Estimates for ideal, clean interfaces

estimated r²SCAN+rVV10 predicts that bcc sodium(111)/cubic V3Ge(111) has an ideal work of separation (W_sep) of 1.2 J/m2. estimated r²SCAN+rVV10 gives fcc palladium(100)/monoclinic Ag2ZnSiO4(010) (remark: this method failed a lab check: work of separation) an ideal work of separation (W_sep) of 1.7 J/m2. estimated r²SCAN+rVV10 predicts that oP10-CrB4(001)/cubic iridium(110) has an ideal work of separation (W_sep) of 4.9 J/m2. estimated r²SCAN+rVV10 predicts that P6/mmm SrPd5(10-10) on Fm-3m ThSe(100) has an ideal work of separation (W_sep) of 3.2 J/m2. estimated r²SCAN+rVV10 gives Fm-3m Co(111) on Pmn21 Ag3PS4(010) (remark: this method failed a lab check: work of separation) an ideal work of separation (W_sep) of 1.7 J/m2. estimated r²SCAN+rVV10 gives cubic BaNbO3(100)/cubic zinc sulfide (110) (remark: this method failed a lab check: work of separation) an ideal work of separation (W_sep) of 0.8 J/m2. estimated r²SCAN+rVV10 predicts that fcc silver(100)/cubic zinc sulfide (100) (remark: this method failed a lab check: work of separation) has an ideal work of separation (W_sep) of 0.9 J/m2. estimated r²SCAN+rVV10 gives Cmcm YSi(001) on Pm-3m MgAu(110) an ideal work of separation (W_sep) of 1.7 J/m2. estimated r²SCAN+rVV10 gives P4/mmm MnIr(110) on Immm RbO(001) (remark: this method failed a lab check: work of separation) an ideal work of separation (W_sep) of 0.4 J/m2. estimated r²SCAN+rVV10 gives cubic gallium arsenide (110)/trigonal barium zincate (01-12) an ideal work of separation (W_sep) of 1.3 J/m2. estimated r²SCAN+rVV10 predicts that rosiaite-type lead metaantimonate (10-12)/cubic strontium oxide (100) has an ideal work of separation (W_sep) of 1.1 J/m2. estimated r²SCAN+rVV10 predicts that Cmcm TiSi2(001) on Pnma Sr2Sn(001) (remark: this method failed a lab check: work of separation) has an ideal work of separation (W_sep) of 1.1 J/m2.